A fitted model's guesses.

formula; space group; functional; result
Ba2Zn4SiAl; P4_2/nnm; ML-r2SCAN meta-GGA; Fermi-level density of states 0.423 per eV per atom
CaYGa3S7; P2_1; ML-r2SCAN meta-GGA; maximum effective transverse piezoelectric coefficient e_31,f 0.50 C/m²
ScZrTaO6; P4_2nm; ML-r2SCAN meta-GGA; highest piezoelectric harvester figure of merit 0.01 GPa
Ag5VO4F2; Amm2; ML-r2SCAN meta-GGA; maximum longitudinal piezoelectric coefficient e_33* 0.43 C/m²